## InGa₁₄Mg (Amm2, #38)
ML-r²SCAN results
resistivity × MFP along the best axis: 8 ×10⁻¹⁶ Ω m²

## Y₅O₄Po (Immm, #71)
ML-r²SCAN results
resistivity × MFP along the best axis: 14 ×10⁻¹⁶ Ω m²

## Ti₂MoB₆ (P6/mmm, #191)
ML-r²SCAN results
resistivity × MFP along the best axis: 9 ×10⁻¹⁶ Ω m²

## Li2CaSm6Ir2Rh4 (Cmcm)
ML-r²SCAN results
resistivity × MFP along the best axis: 25 ×10⁻¹⁶ Ω m²